Values estimated by a neural network for known or invented materials (not first-principles results):

We ran ML-HSE06 hybrid DFT on La2SiSnO7 in P1 and found that its estimated band gap is 5.02 eV. When SnAg9Sb7Te6Se8O6 in C2 is calculated with ML-r2SCAN and r2SCAN+rVV10, the electronic permittivity is 12.7. When PbTiO3/K0.5Na0.5SbO3 on LaAlO3(001) is calculated with an ML model of a dielectric-dependent hybrid + spin-orbit coupling (remark: this method failed a lab check), the hole barrier from the first layer into the second is 2.15 eV. We ran ML-r2SCAN with HSE06 band edges on a fluorine-for-oxygen substitution (F(O)) in Ti5Sr9O20 in Pm (at the defect's most favorable μ limit) (remark: further charges may be stable) and found that its formation energy with Fermi level in mid gap is -0.90 eV. When Bi6Np3As16O53 in R3m is calculated with ML-r2SCAN+U, the estimated band gap is 1.92 eV. We ran ML-r2SCAN meta-GGA on the (331) In4VTi8CN10 surface in Fm-3m and found that its work function is 3.52 eV. We ran ML-r2SCAN+rVV10 on a-Si0.43La0.28Sc0.26Zr0.03O1.73 (remark: a learned potential made the glass) and found that its formation energy is -3.46 eV/atom. We ran ML-r2SCAN meta-GGA on Pd and Sn on each other's sites in Bi2SnPd9 in P4/mmm (charge: 0) and found that its energy to exchange two nearby atoms is 1.05 eV. We ran ML-r2SCAN meta-GGA on Al2LiO3F in R-3m and found that its electronic permittivity is 2.61. When amorphous Fe56Co22Al22 oxide is calculated with ML-r2SCAN+rVV10 (remark: a learned potential made the glass), the density is 4.85 g/cm³. We ran ML-r2SCAN meta-GGA on C15H15BrO3 in P21 (temperature: 300) and found that its mean lattice thermal conductivity with one isotope of each element at 300 K by the Boltzmann equation in r2SCAN is 1.16 W/(m K). When a native selenium interstitial (Se(i)) in BiTlMg18Se5S15 in P4bm (at the defect's most favorable μ limit) is calculated with ML-r2SCAN+rVV10 with HSE06 band edges (remark: further charges may be stable), the formation energy with Fermi level in mid gap is 1.80 eV. We ran ML-r2SCAN+rVV10 on a-HfZrOxNy (Hf:Zr = 80:20, O:N = 52:48) (remark: a learned potential made the glass) and found that its formation energy is -2.72 eV/atom. We ran ML-r2SCAN+rVV10 on amorphous Zn65Ba25Mo5In5 oxide (remark: a learned potential made the glass) and found that its formation energy is -2.00 eV/atom. When the (11-20) V4Ta6Te3Se2 surface in R3m is calculated with ML-vdW-DF-cx, the work function is 4.08 eV. We ran ML-HSE06 on a learned potential's paths on Sn(i) diffusion in SnK5As3 in P21/c (ion charge: 3, path: the easiest) and found that its migration barrier is 0.52 eV. When Lu2Co2O7 in Fd-3m is calculated with ML-r2SCAN meta-GGA, the hole mass is 3.16 m_e. We ran ML-r2SCAN with HSE06 band edges on La3Sn7 on CdZnTe2(110) (remark: this method failed a lab check) and found that its electron barrier is 0.38 eV. We ran ML-r2SCAN meta-GGA on BeZn3Se4 in P-43m and found that its energy of formation is -0.85 eV per atom. When an antimony-for-sulfur substitution (Sb(S)) in Al2SrS4 in Fddd is calculated with ML-r2SCAN with HSE06 band edges (remark: further charges may be stable), the transition level above valence band (0/-1) is 2.42 eV. We ran ML-r2SCAN meta-GGA on InGa7As8 in F-43m and found that its static permittivity is 14.4. We ran ML-r2SCANh on BeMgSe2 in I-42d and found that its static permittivity is 7.3. When the (12-1) Ga2TmLaCa2O8 surface in P21/m is calculated with ML-r2SCAN meta-GGA (remark: 4f levels left out), the ionization potential is 5.76 eV. We ran ML-r2SCAN meta-GGA on InRu2La4 in P1 and found that its energy of formation is -0.40 eV per atom.